Estimates, from a fitted model

Columns: ML-estimated formation enthalpy [eV/atom]; ML-estimated bulk modulus [GPa]; ML-estimated volume per atom [Å³]
Pd3C = 0.04, 177, 12.73
YbFe₄P₃Se₁₂ = -0.51, 33.9, 23.1
CoNiGe₄Bi₂O₁₃ = -1.6, 84, 13.07
rhombohedral HgPdF₆ (No. 148) = -1.5, 32.2, 13.59
Mn₂Pd₃O₅ = -1.3, 153, 11.66
Sc₂SrO₄ = -3.7, 151, 12.64
Gd₂Al₁₇ = -0.23, 77, 18.36
Bi₅Ru₂ = 0.02, 69, 25.3
CeMnO₃ = -3.0, 138, 12.09
RbPb2F5 = -2.5, 28.6, 18.24
Hf₀.₀₁Ti₀.₉₉Si₁.₅ = -0.65, 144, 14.47
TmOF = -4.2, 144, 12.67
PdGe3 = -0.22, 108, 17.63
Ga3Pt = -0.47, 116, 16.81
CrTlF4 = -2.6, 48.7, 15.09
PtBr = -0.21, 29.7, 23.4
SiAg₂F₆ = -2.4, 45.1, 13.14
Rb₂SnBr₂Cl₂ = -1.6, 14.3, 36.2
AlCo₈ = -0.13, 172, 11.47
MgFeO2 = -2.3, 153, 9.91
LaCo₃Zr₄O₁₂ = -3.0, 175, 11.85
V₀.₇₅Ta₀.₂₅H₁.₅ = -0.20, 148, 7.54
Te₀.₅₈F₀.₄₂ = -1.0, 23.3, 24.1
Se₀.₉₆Te₀.₀₄ = 0.02, 15.2, 27.7